1. Li2KCa2H7 [I4/mmm]: ML-r²SCAN effective hole mass 1.15 m_e
2. Pca21 HfO2(100)/4H SiC(11-20): ML-r2SCAN+rVV10 with HSE06 band edges valence band offset (HfO2 relative to SiC) -2.61 eV